Estimated by a model fitted to DFT

| Crystal | Theory | Remark | Work of separation [J/m²] |
|---|---|---|---|
| valentinite-type Sb2O3(100)–Pb(001) interface | ML-predicted r2SCAN+rVV10 | this method failed a lab check: a work of adhesion's change between two substrates | 0.22 |
| Rb2Te(111)/CuAlTe2(103) junction | ML-predicted r2SCAN+rVV10 | - | 0.37 |
| P21/m TiS3(001) on R-3m B(11-20) | ML-predicted r2SCAN+rVV10 | - | 2.44 |
| Pca21 ZrO2(100) on Fm-3m Ar(100) | ML-predicted r2SCAN+rVV10 | - | 0.22 |
| SrRuO3(100)/FeSi(110) junction | ML-predicted r2SCAN+rVV10 | this method failed a lab check: work of separation | 2.27 |
| CuAl2-type Ta2Si(101)–Al(111) interface | ML-predicted r2SCAN+rVV10 | this method has passed no lab check, and failed one on pairs that react | 3.15 |
| HfSi(001)/Mo2N(101) junction | ML-predicted r2SCAN+rVV10 | - | 3.94 |
| AlTi4N3(0001)/RbNdSe2(10-14) junction | ML-predicted r2SCAN+rVV10 | this method failed a lab check: work of separation | 1.56 |
| AlB2-type YSi2(11-20)/Mo3Ge(111) junction | ML-predicted r2SCAN+rVV10 | - | 3.64 |
| Fm-3m Au(111) on F-43m TaRuSb(100) | ML-predicted r2SCAN+rVV10 | this method failed a lab check: work of separation | 2.52 |
| NbAs(101)/Li3Sb(100) junction | ML-predicted r2SCAN+rVV10 | this method failed a lab check: work of separation | 1.29 |
| Ti5Si4(101)/Li(100) junction | ML-predicted r2SCAN+rVV10 | - | 2 |
| Cs2S3(010)/La3TaO7(100) junction | ML-predicted r2SCAN+rVV10 | - | 0.96 |
| AgScO2(11-20)/Ga2S3(010) junction | ML-predicted r2SCAN+rVV10 | - | 1.03 |
| tugarinovite-type WO2(111)–Ir(001) interface | ML-predicted r2SCAN+rVV10 | this method has passed no lab check, and failed one on pairs that react | 2.45 |
| NaI(100)/Xe(100) junction | ML-predicted r2SCAN+rVV10 | - | 0.14 |